# Properties predicted by machine learning (not simulated directly)

Calculations on a Pt(111) contact to single-layer GeS with ML-r2SCAN+rVV10 yield a rigid work of separation of 2.30 J m-2. With ML-r2SCAN+rVV10, we obtain for a ZrSiS contact to single-layer PbI2 a rigid work of separation of 0.23 J m-2. With ML-r2SCAN+rVV10, we obtain for a Nb2CS2 contact to single-layer SnSe a rigid work of separation of 0.43 J m-2. With ML-r2SCAN+rVV10, we obtain for monolayer PtTe2 on Cr(100) a rigid work of separation of 3.01 J m-2. With ML-r2SCAN+rVV10, we obtain for an Os(0001) contact to single-layer BiOBr a rigid work of separation of 0.50 J m-2. With ML-r2SCAN+rVV10, we obtain for a graphite contact to single-layer BiOBr a rigid work of separation of 0.26 J m-2. With ML-r2SCAN+rVV10, we obtain for a PtTe contact to single-layer antimonene a rigid work of separation of 0.39 J m-2. With ML-r2SCAN+rVV10, we obtain for a PdTe2 contact to single-layer α-In2Se3 (octahedral In down) a rigid work of separation of 0.33 J m-2. With ML-r2SCAN+rVV10, we obtain for monolayer TiS3 on Co(0001) a rigid work of separation of 2.47 J m-2. With ML-r2SCAN+rVV10, we obtain for a VSe2 contact to single-layer BiOBr a rigid work of separation of 0.24 J m-2. Calculations on a W(110) contact to single-layer Bi2Se3 with ML-r2SCAN+rVV10 yield a rigid work of separation of 4.90 J m-2. With ML-r2SCAN+rVV10, we obtain for monolayer BiOBr on NiTe2 a rigid work of separation of 0.24 J m-2.